A fitted model's guesses for possibly hypothetical materials (not calculations).

When the (01$\bar{1}$2) surface plane of lead ferrocyanide (space group P$\bar{3}$) (from the bulk band edges) is calculated with ML-r2SCAN, the VBM depth below vacuum is 6.48 eV.

We ran ML-HSE06 on the (112) surface of LiCrSiO4 (space group Imma) (from the bulk band edges) and found that its VBM depth below vacuum is 7.50 eV.

When the (001) surface of Ba2CoSbO6 (space group P21/c) (from the bulk band edges) is calculated with ML-r2SCAN+U, the VBM depth below vacuum is 4.56 eV.

We ran ML-HSE06 on the (101) surface plane of Ga2 Sn1 Te1 (space group I$\bar{4}$2d) (from the bulk band edges) and found that its VBM depth below vacuum is 4.65 eV.

When the (010) surface plane of ordered BTe$_{0.0625}$Se$_{0.9375}$ (space group Cm) (from the bulk band edges) is calculated with ML-HSE06, the VBM depth below vacuum is 5.53 eV.

When the (001) surface plane of O8 Tc4 Zn1 (space group C2) (from the bulk band edges) is calculated with ML-r2SCAN+U, the VBM depth below vacuum is 5.24 eV.

When the (001) surface plane of C$_9$H$_{10}$NaNO$_3$ (space group P2$_1$) (from the bulk band edges) is calculated with ML-HSE06, the VBM depth below vacuum is 5.81 eV.

We ran ML-r2SCAN+rVV10 on the (110) surface plane of ordered ZnTe$_{0.875}$Se$_{0.125}$ (space group F$\bar{4}$3m) (from the bulk band edges) and found that its VBM depth below vacuum is 5.42 eV.

We ran ML-r2SCAN on the (13$\bar{1}$) surface plane of Hf2 K1 O12 V3 (space group C2) (from the bulk band edges) and found that its VBM depth below vacuum is 8.06 eV.

When the (011) surface plane of F7 Sr2 Ti1 (space group P2$_1$/c) (from the bulk band edges) is calculated with ML-r2SCAN+U, the VBM depth below vacuum is 4.75 eV.

We ran ML-HSE06 on the (211) surface plane of F5 Fr3 Na2 (space group I4/mmm) (from the bulk band edges) and found that its VBM depth below vacuum is 6.45 eV.

When the (100) surface plane of Li1 O3 Y1 (space group Pnma) (from the bulk band edges) is calculated with ML-r2SCAN, the VBM depth below vacuum is 5.59 eV.